Surrogate-model predictions

orthorhombic LaRh(001)/tetragonal ZrSiSe(001); ML-predicted r²SCAN+rVV10; work of separation 1.3 J/m²
cubic HoTl(111)/L12 VRh3(111); ML-predicted r²SCAN+rVV10; work of separation 3.4 J/m²
Cmc21 HfGeTe4(010) on Pnma LaRhO3(100); ML-predicted r²SCAN+rVV10; work of separation 0.7 J/m²
C15 LuIr2(110)/orthorhombic Gd3GaO6(110); ML-predicted r²SCAN+rVV10 (remark: this method failed a lab check: work of separation); work of separation 2.1 J/m²
cubic CoSi(110)/rhombohedral RbSmSe2(0001); ML-predicted r²SCAN+rVV10 (remark: this method failed a lab check: work of separation); work of separation 0.4 J/m²
P6222 NbSi2(0001) on Fm-3m Au(100); ML-predicted r²SCAN+rVV10; work of separation 2.9 J/m²
Fm-3m KCl(100) on F-43m BeS(100); ML-predicted r²SCAN+rVV10; work of separation 0.6 J/m²
orthorhombic ZrSi(010)/hexagonal CuS(0001); ML-predicted r²SCAN+rVV10; work of separation 1.6 J/m²
cubic YP(100)/β-Mo2N(001); ML-predicted r²SCAN+rVV10; work of separation 1.9 J/m²
P4/mmm MnIr(110) on Pm-3m SrTiO3(110); ML-predicted r²SCAN+rVV10 (remark: this method failed a lab check: work of separation); work of separation 1.5 J/m²
R-3m Ti8C5(01-12) on Fm-3m Rh(100); ML-predicted r²SCAN+rVV10; work of separation 4.7 J/m²
fcc Pd(100)/tetragonal Mo5Si3(100); ML-predicted r²SCAN+rVV10; work of separation 4.6 J/m²